Rough figures, taken from calculations and perturbed at random

Q: What does approximate HSE06 give for sulfur substituting for oxygen in bixbyite In2O3 (remark: the host may rearrange around S_O(+6); S_O(+6) may not be converged; the host may rearrange around S_O(+4); S_O(+4) may not be converged)?
A: The transition level for +6/+4 relative to the VBM is 1.04 eV.

Q: What does approximate HSE06 give for C on Al's site next to Y on Al's site in α-Al2O3 (remark: C_Al–Y_Al(-4) has rearranged away from the named sites; the host may rearrange around C_Al–Y_Al(-4); C_Al–Y_Al(-5) can rearrange into a lower defect; C_Al–Y_Al(-5) has rearranged away from the named sites; the host may rearrange around C_Al–Y_Al(-5); C_Al–Y_Al(-5) may not be converged)?
A: The transition level for -4/-5 relative to the VBM is 6.33 eV.

Q: What does approximate HSE06 give for Sr occupying one Hf site and F on the O sublattice on neighbouring sites in Hf0.5Zr0.5O2 in hafnia's polar orthorhombic form, with Hf and Zr in alternate (001) planes?
A: The transition level for -1/-3 relative to the VBM is 5.73 eV.

Q: What does approximate HSE06 give for a single Ge atom replacing Zr adjacent to a single Sc atom replacing Zr in monoclinic ZrO2?
A: The 0/-1 level relative to the VBM is 0.86 eV.

Q: What does approximate HSE06 give for the nearest-neighbour pair of substitutional N on the O site and a vacant O site in cubic Y2O3 in Ia-3?
A: The ε(+4/+2) above the valence band maximum is 1.59 eV.

Q: What does approximate HSE06 give for the 1NN complex of the O_i defect with substitutional Ge on the Si site in 4H-SiC in P63mc (remark: at or just beyond a band edge in HSE06)?
A: The transition level above valence band (+2/+1) is 0.44 eV.

Q: What does approximate HSE06 give for the In_Si-Pt_Si pair in c-Si?
A: The ε(0/-1) referenced to the valence band edge is 0.62 eV.

Task: estimate the approximate HSE06 result for Be on the Al site paired with a Zn atom occupying an Al site in wurtzite AlN.
Answer: transition level above valence band (0/-1) 1.06 eV